{"compound": "hexagonal CaAg2Sb3", "space_group": "#191", "method": "ML-r2SCAN meta-GGA", "solar absorptance αs (opaque) [%]": 31.9}
{"compound": "triclinic Fr3RbLi2Be2O5", "space_group": "#1", "method": "ML-r2SCAN shifted to the HSE06 gap", "νd": 32.1}
{"compound": "YAsS", "space_group": "I4/mmm", "method": "ML-r2SCAN meta-GGA", "dip reflectivity R_dip [%]": 24.8}
{"compound": "a-SiC0.493 (2.292 g/cm3)", "method": "ML-r2SCAN+rVV10", "remark": "a learned potential made the glass", "average bond length [angstrom]": 2.084}
{"compound": "HgNbO3", "space_group": "P41212", "method": "ML-r2SCAN meta-GGA", "vibrational energy at 0 K [meV per atom]": 58.2}
{"compound": "tetragonal BaMg2Ta3Al2Fe2", "space_group": "#123", "method": "ML-r2SCAN meta-GGA", "minimum unscreened plasma energy over polarizations [eV]": 1.20}
{"compound": "SrCa4Au5", "space_group": "P4/mmm", "method": "ML-r2SCAN meta-GGA", "ρ0λ along the best axis [×10⁻¹⁶ Ω m²]": 10.2}
{"compound": "hexagonal Al9P", "space_group": "#194", "method": "ML-r2SCAN meta-GGA", "electronic density of states at the Fermi level N(EF) [per eV per atom]": 0.376}
{"compound": "monoclinic Na2Pb3Br8", "space_group": "#12", "method": "ML-r2SCAN+SOC", "energy separation of the spin-split conduction bands [meV]": 0.0}
{"compound": "monoclinic TiO(20-1)/hexagonal BN(0001)", "method": "ML-r2SCAN+rVV10", "potential step due to the interface dipole [eV]": 0.46}
{"compound": "VPd4Au4", "space_group": "I4/mmm", "method": "ML-r2SCAN meta-GGA", "interband contribution to ε2 at 3 eV": 12.7}
{"compound": "cubic KCl(110)/orthorhombic Cd2GeAs4(001) heterojunction", "method": "ML-r2SCAN+rVV10 with HSE06 band edges", "CBM of KCl relative to Cd2GeAs4 [eV]": 2.29}